Estimates, from a fitted model

Each compound, then its ML-estimated formation enthalpy [eV/atom]
GaBrCl4 | -0.97
TlPt | -0.19
Gd7Ag3 | -0.21
Mg(MnTe)6 | -0.56
CaLu4Co2Si4O18 | -3.20
MnMoS4 | -0.72
Sr3Mg2O5 [P2_1/c] | -3.07
Ta6I11 | -0.47